# Machine-learning estimates (not first-principles results)

At the ML-r²SCAN+rVV10 with HSE06 band edges level, the β-silicon nitride-structured Si3N4 (10−10)–Cd (0001) interface shows an electron injection barrier of 3.47 eV. At the ML-r²SCAN level, monoclinic SrPt5Si12 [C2/m] shows a shear modulus of 69 GPa. According to ML-r²SCAN+rVV10, a tetragonal CsRbGeCl4(105) slab [I4mm] has a surface energy γ of 0.20 J m-2. At the ML-HSE06 level, S on N's site in AcN [P-42m] (remark: further charges may be stable) shows a (0/-) defect level above the top of the valence band of 1.53 eV. According to ML-r²SCAN, rhombohedral Ca2NH [R-3m] has a low-frequency dielectric constant of 15.3. At the ML-r²SCAN+rVV10 level, the CaF2 (110)–Mg (0001) interface (remark: this method failed a lab check) shows an interface separation energy of 0.44 J m-2. According to an ML model of a learned potential, amorphous Mg66Si25Ta9 oxide has a density ρ of 3.57 g/cm^3. According to ML-r²SCAN, CsTa(BO3)2 [P32] has an E_f of -2.75 eV/atom. At the ML-r²SCAN level, monoclinic Pb4C2TaSbO13 [P2_1] (temperature: 300) shows an isotropic average of the lattice thermal conductivity tensor at room temperature without isotopic disorder (phonon Boltzmann equation, r2SCAN meta-GGA) of 0.71 W/mK. At the ML-r²SCAN level, the (Au_Ca + Ca_Au) defect complex in monoclinic CaAu2Sb2 [P2_1/m] (charge: 0) shows a swap energy ΔE_swap for two nearby atoms of 1.48 eV. At the ML-r²SCAN level, the (110) surface of Gd2NCl3 [Pbcn] (from the bulk band edges) shows an IP of 6.64 eV. According to ML-r²SCAN, monoclinic BaSrAl4Bi4O14 [P2/c] has a shear modulus of 30.8 GPa.